Calculated results with some random noise added

With approximate HSE06, we obtain for Mg on Si's site next to P on Si's site in β-Si3N4 a charge-conserving binding energy for Mg_Si(-1) + P_Si(+1) → Mg_Si–P_Si(0) of 1.18 eV. With approximate HSE06, we obtain for a complex of C on the Si site and a H atom at an interstitial site in 4H-SiC a binding energy (positive if they attract) (C_Si(0) + H_i(+1) → C_Si–H_i(+1)) of 0.98 eV. With approximate HSE06, we obtain for a Sr atom occupying a Hf site paired with a H atom at an interstitial site in Hf0.5Zr0.5O2 in hafnia's polar orthorhombic form, with Hf and Zr in alternate (001) planes a complex binding energy, Sr_Hf(-2) + H_i(+1) → Sr_Hf–H_i(-1) of 0.28 eV. Calculations on one Cu atom in an interstitial position as a nearest neighbour of a single Sn atom replacing Hf in monoclinic HfO2 with approximate HSE06 yield an energy gain upon Sn_Hf(0) + Cu_i(+2) → Sn_Hf–Cu_i(+2) of 0.38 eV. With approximate HSE06, we obtain for a chlorine interstitial beside a Ge_Si substitution in silicon a binding energy (Fermi level at mid-gap) of 0.28 eV. Calculations on substitutional Sn on the Ga site in the first coordination shell of substitutional Fe on the Ga site in beta-Ga2O3 (C2/m) with approximate HSE06 yield a binding energy (positive if they attract) (Fe_Ga(0) + Sn_Ga(+1) → Fe_Ga–Sn_Ga(+1)) of 0.05 eV. With approximate HSE06, we obtain for the first-neighbour pair formed by substitutional Sc on the Zr site and the Si_Zr substitutional defect in monoclinic ZrO2 (P21/c) (remark: some electrons of Sc_Zr–Si_Zr(-3) may be the host's own; some electrons of Si_Zr(-2) may be the host's own) a binding energy evaluated at the conduction band's bottom of -0.1 eV. Calculations on a nearest-neighbor pair of Ti in place of one In atom and N in place of one O atom in bixbyite In2O3 with approximate HSE06 (remark: N_O–Ti_In(+5) may not be converged) yield a stabilization energy of the pair in N_O(+4) + Ti_In(+1) → N_O–Ti_In(+5) of -1.56 eV. Calculations on a complex of one F atom in place of a host O atom and Hf occupying one Al site at nearest-neighbour separation in rhombohedral LaAlO3 with approximate HSE06 yield a pair binding energy at total charge +1 of -0.22 eV. Calculations on a single C atom replacing O adjacent to the V_O defect in α-Al2O3 with approximate HSE06 yield a binding energy (positive if they attract) (C_O(-1) + v_O(0) → C_O–v_O(-1)) of 0.85 eV. With approximate HSE06, we obtain for a N vacancy beside Mg replacing a B atom in bulk hexagonal BN a pair binding energy (Mg_B(0) + v_N(+1) → Mg_B–v_N(+1)) of 3.04 eV. Calculations on the Cd_Ga-Zn_Ga pair in wurtzite GaN with approximate HSE06 yield a neutral binding energy of -0.05 eV.